{"compound": "K₂SmF₅", "space_group": "Pnma, orthorhombic", "method": "ML-r²SCAN", "mean electron mass [m_e]": 0.62}
{"compound": "AlCuSiSbO₆", "space_group": "P2₁, monoclinic", "method": "ML-r2SCAN+rVV10", "mean electron mass [m_e]": 10.9}
{"compound": "Cd₃In₄Si₃Ag₂Te₁₂", "space_group": "I-4, tetragonal", "method": "ML-r²SCAN", "mean electron mass [m_e]": 0.35}
{"compound": "RbLa(NH₂)₄", "space_group": "Cc, monoclinic", "method": "ML-r²SCAN", "mean electron mass [m_e]": 0.51}
{"compound": "SrCuNiF₆", "space_group": "C2, monoclinic", "method": "ML-r²SCAN", "mean electron mass [m_e]": 30}
{"compound": "EuAgSbSe₃", "space_group": "P2₁/m, monoclinic", "method": "ML-r2SCAN+rVV10", "mean electron mass [m_e]": 0.39}
{"compound": "KLiHfSeS₂", "space_group": "P2₁/m, monoclinic", "method": "ML-r²SCAN", "mean electron mass [m_e]": 0.77}
{"compound": "La₂ThAg₆TeS₇", "space_group": "Pnma, orthorhombic", "method": "ML-r²SCAN", "mean electron mass [m_e]": 1.12}
{"compound": "CsRb₂NaTeCl₈", "space_group": "Pnma, orthorhombic", "method": "ML-r2SCAN+rVV10", "mean electron mass [m_e]": 2.44}
{"compound": "TlNiF₆", "space_group": "P-1, triclinic", "method": "ML-r2SCAN+U", "mean electron mass [m_e]": 4.1}
{"compound": "Zn6H6Br2Cl2CuB4", "space_group": "P21/c", "method": "ML-r2SCAN+rVV10", "mean electron mass [m_e]": 0.69}
{"compound": "Ba₂MnTiSe₅", "space_group": "P4/n, tetragonal", "method": "ML-r2SCAN+rVV10", "mean electron mass [m_e]": 1.68}